Machine-learning estimates for real and hypothetical materials.

compound	space group	functional	mean electron effective mass [electron masses]
lanthanum plutonium oxide La2PuO6	Immm, No. 71	ML-r2SCAN+U	3.5